Estimates for ideal, clean interfaces

When Pm-3n Mo3Ga(111) on P21/m Pt6Si5(001) is calculated with ML-predicted r2SCAN+rVV10, the work of separation is 4.37 J m⁻².

We ran ML-predicted r2SCAN+rVV10 on Pm-3m LuPd(110) on Pmc21 ScAlN2(100) [wurtzite (11-20)] (remark: this method failed a lab check: work of separation) and found that its work of separation is 1.99 J m⁻².

When HoTl (110)/NbAs (103) is calculated with ML-predicted r2SCAN+rVV10, the work of separation is 2.15 J m⁻².

When Mo (111)/TiW (111) [bcc (111)] is calculated with ML-predicted r2SCAN+rVV10, the work of separation is 7.36 J m⁻².

We ran ML-predicted r2SCAN+rVV10 on C2/c YNbO4(22-1) on P-3m1 Sm2O2S(0001) and found that its work of separation is 1.65 J m⁻².

We ran ML-predicted r2SCAN+rVV10 on P63/mmc Ru(10-10) on I4/mcm Fe2B(001) and found that its work of separation is 5.07 J m⁻².

When FeNi3 (110)/Bi12SiO20 (110) is calculated with ML-predicted r2SCAN+rVV10 (remark: this method failed a lab check: work of separation), the work of separation is 1.52 J m⁻².

We ran ML-predicted r2SCAN+rVV10 on C2/m TaSb2(10-1) on Pmn21 Te2SO7(110) (remark: this method failed a lab check: work of separation) and found that its work of separation is 0.44 J m⁻².

When P213 PdGa(111) on Fm-3m Ag(100) is calculated with ML-predicted r2SCAN+rVV10, the work of separation is 2.26 J m⁻².

We ran ML-predicted r2SCAN+rVV10 on Fm-3m Pb(111) on Fd-3m LuIr2(110) and found that its work of separation is 2.64 J m⁻².

When Pnma Sr3SiO(010) on Fm-3m K2SnCl6(100) is calculated with ML-predicted r2SCAN+rVV10, the work of separation is 1.67 J m⁻².

We ran ML-predicted r2SCAN+rVV10 on NbSi2 (10-10)/CoSi2 (110) and found that its work of separation is 3.27 J m⁻².

When Im-3m Ir3Ge7(110) on Pnma LaYO3(001) is calculated with ML-predicted r2SCAN+rVV10 (remark: this method failed a lab check: work of separation), the work of separation is 1.77 J m⁻².

When Sb2S3 (100)/SrTa2O6 (001) is calculated with ML-predicted r2SCAN+rVV10, the work of separation is 0.63 J m⁻².

When PdAs2 (100)/Ti3AlC (100) is calculated with ML-predicted r2SCAN+rVV10, the work of separation is 2.97 J m⁻².

When NaTmS2 (10-14)/AlInP2 (001) [zincblende (100)] is calculated with ML-predicted r2SCAN+rVV10, the work of separation is 0.88 J m⁻².